Surrogate-model predictions

[ML-r2SCAN+rVV10] tetragonal Mn₂Au (103)/cubic HoRh (110) interface: work of separation W_sep = 2.7 J m⁻²
[ML-r2SCAN+rVV10] P4/mmm BaNb4O6(001) on I4/mmm Pt2Si(112): work of separation W_sep = 1.5 J m⁻²
[ML-r2SCAN+rVV10] cubic aluminum (111)/cubic HfW₂ (111) interface: work of separation W_sep = 4.6 J m⁻²
[ML-r2SCAN+rVV10] Nb(110) on Ti2N(101) (anti-rutile structure) (remark: this method has passed no lab check, and failed one on pairs that react): work of separation W_sep = 3.6 J m⁻²
[ML-r2SCAN+rVV10] hexagonal palladium monotelluride (101̄1)/cubic SmRh (110) interface: work of separation W_sep = 2.1 J m⁻²
[ML-r2SCAN+rVV10] cubic V₃Sn (100)/rhombohedral magnesium cyanamide (011̄2) interface (remark: this method failed a lab check: work of separation): work of separation W_sep = 1.2 J m⁻²
[ML-r2SCAN+rVV10] cubic lanthanum monotelluride (100)/monoclinic Ba₃P₁₄ (010) interface (remark: this method failed a lab check: work of separation): work of separation W_sep = 0.9 J m⁻²
[ML-r2SCAN+rVV10] cubic platinum (111)/rhombohedral HgIn (011̄2) interface: work of separation W_sep = 2.9 J m⁻²
[ML-r2SCAN+rVV10] titanium disilicide (111) (C49 type)/niobium (110) interface (remark: this method has passed no lab check, and failed one on pairs that react): work of separation W_sep = 3.7 J m⁻²
[ML-r2SCAN+rVV10] BaO-terminated cubic perovskite-structured barium zirconate (001)/Al₃Sc (111) interface (remark: this method failed a lab check: a work of adhesion's change between two substrates): work of separation W_sep = 0.8 J m⁻²
[ML-r2SCAN+rVV10] hexagonal niobium diboride (101̄1)/cubic cadmium fluoride (111) interface (remark: this method failed a lab check: work of separation): work of separation W_sep = 1 J m⁻²
[ML-r2SCAN+rVV10] I4/mcm Mo5Ge3(101) on P63/mmc Mg(0001): work of separation W_sep = 2.2 J m⁻²